# ML estimates for possibly hypothetical materials

Task: estimate the ML-r2SCAN+rVV10 result for cubic C(100)/orthorhombic Ag2SO4(001) (remark: this method failed a lab check).
Answer: work of separation 1.87 J/m²

Q: What does ML-r2SCAN+rVV10 give for trigonal HfSe2(0001)/high-temperature hexagonal BaAl2O4(0001) (remark: this method failed a lab check)?
A: The work of separation is 0.37 J/m².

Q: What does ML-r2SCAN+rVV10 give for hexagonal InGaO3(11-20)/cubic Mg3P2(110) (remark: this method failed a lab check)?
A: The work of separation is 1.89 J/m².

Q: What does ML-r2SCAN+rVV10 give for B3 AlSb(100)/tetragonal GeO2(100) (remark: this method failed a lab check)?
A: The work of separation is 1.27 J/m².

Task: estimate the ML-r2SCAN+rVV10 result for P63/mmc Mg(0001) on I-4 ZnGa2Te4(100) (remark: this method failed a lab check).
Answer: work of separation 0.65 J/m²

Q: What does ML-r2SCAN+rVV10 give for P-3m1 ZrS2(0001) on P63mc BeO(11-20) (remark: this method failed a lab check)?
A: The work of separation is 0.30 J/m².

Q: What does ML-r2SCAN+rVV10 give for orthorhombic V6Si5(011)/trigonal CaMg2Bi2(0001) (remark: this method failed a lab check)?
A: The work of separation is 1.59 J/m².

Q: What does ML-r2SCAN+rVV10 give for orthorhombic KO(110)/ζ-Fe2N-type W2C(010) (remark: this method failed a lab check)?
A: The work of separation is 2.52 J/m².